{"formula": "rhombohedral CoAlCr2N4", "sg": "R-3m", "xc": "ML-HSE06", "predicted band gap [eV]": 2.4}
{"formula": "rhombohedral Sc8CO3N3", "sg": "R-3m", "xc": "ML-HSE06", "predicted band gap [eV]": 0.0}
{"formula": "orthorhombic InY3As4", "sg": "Cmmm", "xc": "ML-HSE06", "predicted band gap [eV]": 0.0}
{"formula": "triclinic RaCa2(O2)3", "sg": "P-1", "xc": "ML-HSE06", "predicted band gap [eV]": 4.8}
{"formula": "monoclinic BaZnB2O5", "sg": "C2", "xc": "ML-HSEsol", "predicted band gap [eV]": 5.6}
{"formula": "orthorhombic Li2SiSeS2", "sg": "Cmc21", "xc": "ML-GW (G0W0 from HSE06)", "predicted band gap [eV]": 5.1}
{"formula": "triclinic Li6Co2O7", "sg": "P-1", "xc": "ML-HSE06", "predicted band gap [eV]": 2.5}
{"formula": "tetragonal LaCu2InSi", "sg": "P4/nmm", "xc": "ML-HSE06", "predicted band gap [eV]": 0.0}
{"formula": "tetragonal K2SiTe5", "sg": "I4/mcm", "xc": "ML-G0W0 with spin-orbit coupling", "predicted band gap [eV]": 1.2}
{"formula": "triclinic Cr2H26C20N7Cl3O3", "sg": "P-1", "xc": "ML-HSE06", "predicted band gap [eV]": 3.2}
{"formula": "monoclinic CaNbO4", "sg": "C2/m", "xc": "ML-HSE06", "predicted band gap [eV]": 4.7}
{"formula": "La3Gd3Er2SO15", "sg": "P63", "xc": "ML-DD-r2SCANH with spin-orbit coupling", "remark": "4f levels left out", "predicted band gap [eV]": 6.1}
{"formula": "CdAl2GeAs4", "sg": "I-42m", "xc": "ML-HSE06", "predicted band gap [eV]": 1.6}
{"formula": "rhombohedral LaZn3Sb3", "sg": "R-3", "xc": "ML-HSEsol", "predicted band gap [eV]": 0.4}
{"formula": "monoclinic GdIn3S6", "sg": "P21/m", "xc": "ML-HSEsol", "predicted band gap [eV]": 2.0}
{"formula": "rhombohedral Al3SnSiSb3", "sg": "R3m", "xc": "ML-HSE06", "predicted band gap [eV]": 1.1}